# Learned estimates of DFT results for real and hypothetical materials (not calculations)

According to ML-r2SCAN meta-GGA, Ca5AsS4 (I4/m) has a reflectance (λ = 550 nm) of 12 %. At the ML-r2SCAN meta-GGA level, Ca14MgAl (Amm2) shows a DOS at the Fermi level of 0.8 per eV per atom. At the ML-r2SCAN meta-GGA level, Y3U3Ga2Cu4Ni2Ge4 (P3m1) shows an average elastic wave velocity vm of 2.8 km s⁻¹. At the ML-r2SCAN meta-GGA level, Sc4CoRh2 (R-3m) shows a λ × ρ0 of 22 ×10⁻¹⁶ Ω m². At the ML-HSE06 hybrid DFT level, Ca2BeWO6 (P21/c) shows an optical reflectivity at photon energies below Eg of 0.11. At the ML-r2SCAN meta-GGA level, Y2Ga4Ni6Ir4Pt (I4122) shows a formation energy with SOC of -0.5 eV/atom. At the ML-r2SCAN+U level, Ba3SrCa4Re8O24 (Pmm2) shows an average elastic wave velocity vm of 3.7 km s⁻¹. According to ML-r2SCAN meta-GGA, La2Al4RePtRh3 (P-1) has an elastic anisotropy (universal index) of 0.4.